# A fitted model's guesses for possibly hypothetical materials (not calculations)

When the (100) surface of Ra2Y2O5 in Cmce is calculated with ML-r2SCAN, the ionisation energy is 3.04 eV. When the Na9Mg2Al3Zn4O18 (001) surface in P-1 is calculated with ML-r2SCAN+U, the ionisation energy is 3.92 eV. We ran ML-r2SCAN on the Li4CaMg2C2N6 (1-10) surface in P-1 and found that its ionisation energy is 3.80 eV. We ran ML-r2SCAN on the (001) surface of NiCrO(PO4) in C2/c and found that its ionisation energy is 5.69 eV. We ran ML-r2SCAN+rVV10 on the CsRb2Cd2Cl7 (001) surface in I4/mmm and found that its ionisation energy is 6.20 eV. When the Ni3MnO4 (100) surface in I4/mmm is calculated with ML-r2SCAN, the ionisation energy is 3.87 eV. We ran ML-r2SCAN on the BeSiS3 (211) surface in P42/mnm and found that its ionisation energy is 6.46 eV. We ran ML-r2SCAN+rVV10 on the DyTa3S6 (0001) surface in P6322 (remark: 4f levels left out) and found that its ionisation energy is 2.24 eV. When the (0001) surface of CsSrCrCl6 in P312 is calculated with ML-r2SCAN+U+rVV10, the ionisation energy is 5.91 eV. When the Au2S (110) surface in Pn-3m is calculated with ML-r2SCAN+rVV10, the ionisation energy is 5.97 eV. We ran ML-r2SCAN on the LaTaN3 (001) surface in Cm and found that its ionisation energy is 3.48 eV. When the Na8Cu5O10 (11-1) surface in Cm is calculated with ML-r2SCAN, the ionisation energy is 3.43 eV. When the AlScN2 (10-11) surface in P63/mmc is calculated with ML-r2SCAN, the ionisation energy is 4.12 eV. We ran ML-r2SCAN on the Al3SiCN3 (110) surface in Pmn21 and found that its ionisation energy is 5.06 eV. We ran ML-r2SCAN on the Ta29SbN50 (010) surface in Amm2 and found that its ionisation energy is 5.29 eV. We ran ML-r2SCAN+rVV10 on the Ge3As2Se6 (01-15) surface in R-3m and found that its ionisation energy is 4.85 eV. When the LiScS2 (11-20) surface in P63mc is calculated with ML-r2SCAN+rVV10, the ionisation energy is 6.02 eV. We ran ML-r2SCAN+rVV10 on the GaAs (110) surface in F-43m and found that its ionisation energy is 5.17 eV. When the NaMg2Si4As7 (10-1) surface in P21 is calculated with ML-r2SCAN+rVV10, the ionisation energy is 4.82 eV. When the Sc2MoN4 (001) surface in Pmma is calculated with ML-r2SCAN, the ionisation energy is 5.70 eV. We ran ML-r2SCAN+rVV10 on the InP (11-20) surface in P63mc and found that its ionisation energy is 5.45 eV. We ran ML-r2SCAN on the NaSrSnTaO6 (001) surface in P4/nmm and found that its ionisation energy is 5.10 eV. When the (112) surface of LaInO3 in Pnma is calculated with ML-r2SCAN, the ionisation energy is 6.01 eV. We ran ML-r2SCAN+rVV10 on the HgZn4Te5 (210) surface in I-4 and found that its ionisation energy is 5.37 eV. When the Mn4SnTe2 (110) surface in I4/mmm is calculated with ML-r2SCAN+rVV10, the ionisation energy is 4.87 eV. We ran ML-r2SCAN+rVV10 on the Ca3BeO4 (001) surface in Pnma and found that its ionisation energy is 4.64 eV. We ran ML-r2SCAN on the K3RaTe3 (010) surface in P21/c and found that its ionisation energy is 3.49 eV. We ran ML-r2SCAN+rVV10 on the (320) surface of CuAsSe2 in Pna21 and found that its ionisation energy is 4.92 eV. When the Al2Ge3N4 (010) surface in Cmc21 is calculated with ML-r2SCAN, the ionisation energy is 5.03 eV. We ran ML-r2SCAN on the Sr9Bi2Te6 (130) surface in Cmc21 and found that its ionisation energy is 3.69 eV. We ran ML-r2SCAN on the TlLuO2 (10-17) surface in R-3m and found that its ionisation energy is 4.60 eV. We ran ML-r2SCAN on the InCr3S5 (201) surface in C2/m and found that its ionisation energy is 5.17 eV.